At the ML-r2SCAN with hybrid band edges level, the a-Ca2Sm2O5/GaN interface (remark: a learned potential made the glass; this method failed a lab check; 4f levels left out) shows a ΔEc (Ca2Sm2O5 relative to GaN) of 1.18 eV. At the ML-r2SCAN with hybrid band edges level, amorphous Nb0.8Ti0.2Te1.46N0.63 on 4H-SiC (remark: a learned potential made the glass; this method failed a lab check) shows a ΔEc (Nb0.8Ti0.2Te1.46N0.63 relative to 4H-SiC) of 0.21 eV. According to ML-r2SCAN with hybrid band edges, the a-Ta0.7In0.3O2.2/single-layer WS2 interface (remark: a learned potential made the glass; this method failed a lab check) has a ΔEc (Ta0.7In0.3O2.2 relative to WS2) of 0.66 eV. At the ML-r2SCAN with hybrid band edges level, amorphous Hf0.7Si0.3O2 on Ge (remark: a learned potential made the glass; this method failed a lab check) shows a ΔEc (Hf0.7Si0.3O2 relative to Ge) of 3.13 eV. At the ML-r2SCAN with hybrid band edges level, the a-La0.8In0.2O1.5/SiGe interface (remark: a learned potential made the glass; this method failed a lab check) shows a ΔEc (La0.8In0.2O1.5 relative to SiGe) of 1.55 eV. At the ML-r2SCAN with hybrid band edges level, the a-Al0.6Sr0.4O1.3/Si interface (remark: a learned potential made the glass; this method failed a lab check) shows a ΔEc (Al0.6Sr0.4O1.3 relative to Si) of 1.62 eV. According to ML-r2SCAN with hybrid band edges, the a-AlTaO4/Si interface (remark: a learned potential made the glass; this method failed a lab check) has a ΔEc (AlTaO4 relative to Si) of 0.90 eV. According to ML-r2SCAN with hybrid band edges, the a-Zr0.6Hf0.4O2/InGaAs2 interface (remark: a learned potential made the glass; this method failed a lab check) has a ΔEc (Zr0.6Hf0.4O2 relative to InGaAs2) of 2.50 eV. At the ML-r2SCAN with hybrid band edges level, the a-N2O5/GaN interface (remark: a learned potential made the glass; this method failed a lab check) shows a ΔEc (N2O5 relative to GaN) of 2.66 eV. At the ML-r2SCAN with hybrid band edges level, the a-ZnO/InGaP2 interface (remark: a learned potential made the glass; this method failed a lab check) shows a ΔEc (ZnO relative to InGaP2) of -0.53 eV. At the ML-r2SCAN with hybrid band edges level, the a-Ho0.9Sr0.1O1.45/InP interface (remark: a learned potential made the glass; this method failed a lab check; 4f levels left out) shows a ΔEc (Ho0.9Sr0.1O1.45 relative to InP) of 2.23 eV. According to ML-r2SCAN with hybrid band edges, the a-Tm2O3/SiGe interface (remark: a learned potential made the glass; this method failed a lab check; 4f levels left out) has a ΔEc (Tm2O3 relative to SiGe) of 2.04 eV.